Surrogate-model predictions

compound  functional  remark  result
nickel ditelluride (0001) on potassium hexachloroplatinate (111)  ML-r2SCAN+rVV10  this method failed a lab check: work of separation  ideal work of separation (W_sep) 0.33 J/m^2
Pm-3m TmAu(111) on R3m GeTe(11-20)  ML-r2SCAN+rVV10  this method failed a lab check: work of separation  ideal work of separation (W_sep) 2.09 J/m^2
MnIr(101) on CaMgC2O6(10-14)  ML-r2SCAN+rVV10  this method failed a lab check: work of separation  ideal work of separation (W_sep) 0.74 J/m^2
Ru5Si3(110) on platinum(100)  ML-r2SCAN+rVV10  -  ideal work of separation (W_sep) 4.88 J/m^2
P63/mcm Nb5N6(10-10) on Fd-3m LuIr2(100)  ML-r2SCAN+rVV10  -  ideal work of separation (W_sep) 4.28 J/m^2
Nb2Se(001) on Ti9Se2(010)  ML-r2SCAN+rVV10  -  ideal work of separation (W_sep) 1.73 J/m^2
lanthanum(111)/thortveitite-type yttrium disilicate (111) interface  ML-r2SCAN+rVV10  this method failed a lab check: a work of adhesion's change between two substrates  separation work 1.27 J/m^2
VNi3(101) on ytterbium disilicide (10-11)  ML-r2SCAN+rVV10  -  ideal work of separation (W_sep) 3.71 J/m^2